# Surrogate-model predictions for real and hypothetical materials (not first-principles results)

ML-r2SCAN run on FeIn2Se4 in #121 finished: largest gap in the vibrational density of states (VDOS) = 18 cm^-1
ML-r²SCAN+rVV10 run on AlS2(1 0 0) slab in #14, from the bulk band edges finished: electron affinity χ = 3.95 eV
ML-r2SCAN run on TiMg3Cu2 in Cmmm finished: universal anisotropy index A^U = 2.65
ML-r²SCAN+rVV10 run on GeTiSe4 in #10 finished: imaginary part of the interband dielectric function at 1 eV = 9.3
ML-r²SCAN+rVV10 run on BaCaSe2(10-17) slab in #166 finished: predicted electronic band gap of the surface = 2.14 eV
ML-r2SCAN run on Zr6NbIr5 in #65 finished: theoretical density = 12.3 g/cm³
ML-r2SCAN run on PuSrRu in #189 finished: Pugh's ductility index (B/G) = 2.73
ML-r2SCAN run on Na2In3Te6 in C2/m finished: density of states at the Fermi level = 0.343 per eV per atom